Properties predicted by machine learning for real and hypothetical materials (not simulated directly).

| formula | space group | case | theory | remark | result |
|---|---|---|---|---|---|
| NaYHP3O10 | P-1 | - | ML-DFT-r2SCAN | - | optical dielectric constant 2.56 |
| P-3m1 NiTe2(0001) on a Pnma SrCaSn(100) substrate | - | - | ML-r²SCAN+rVV10 | this method failed a lab check | work of separation W_sep 0.91 J/m^2 |
| bilayer TlSiTe3 | - | - | ML-r²SCAN+rVV10 | this method failed a lab check | ideal work of separation 0.307 J/m^2 |
| Ag24(CO4)(AsO4)6(SeO4) | R3 | - | ML-DFT-HSE06 | - | predicted band gap E_g 1.34 eV |
| film of Re(0001) on CaMoO4(001) (scheelite structure) | - | - | ML-r²SCAN+rVV10 with HSE06 band edges | - | n-type barrier height 0.76 eV |
| Al3Ga3Ag8Sb2S16 | I-42m | - | ML-DFT-HSE06 | - | predicted band gap E_g 1.87 eV |
| Zn2GeTe4 | I-42m | Te vacancy | ML-DD-RSH-CAM | further charges may be stable | (+1/0) level relative to the valence band maximum 0.43 eV |
| CaO | Fm-3m | Cl on O's site | ML-DFT-HSE06 | further charges may be stable | (+1/0) level relative to the valence band maximum 5.36 eV |
| WN/ZnS(110) Schottky contact | - | - | ML-DFT-r2SCAN | - | interfacial energy γ -0.53 J/m^2 |
| Ho2HfZr | I-4m2 | - | ML-r²SCAN, quasi-harmonic to first order | - | direction-averaged linear expansion coefficient α_L(300 K) computed with the r2SCAN functional 8.5 ppm/K |
| Cu2GeSeS2 | Imm2 | - | ML-DFT-r2SCAN | - | static k value 13.4 |
| Na(110) on Hf-ended SrHfO3(010) (orthorhombic perovskite structure) | - | - | ML-r²SCAN+rVV10 | this method failed a lab check | work of separation W_sep 0.81 J/m^2 |
| C6H4MgN4Se2 | P21/m | - | ML-r²SCAN+rVV10 | without LO-TO splitting | highest optical phonon frequency at Γ 3333 cm^-1 |
| TlCd(NO2)3 | R3 | interstitial O | ML-r²SCAN with HSE06 band edges | further charges may be stable | (0/-1) level relative to the valence band maximum 1.61 eV |
| amorphous B50Bi50 oxide | - | - | ML-r²SCAN+rVV10 | a learned potential made the glass | formation energy per atom -1.90 eV per atom |
| LiCe2HO3(10-14) surface | R-3 | from the bulk band edges | ML-DFT-r2SCAN | - | IP 2.61 eV |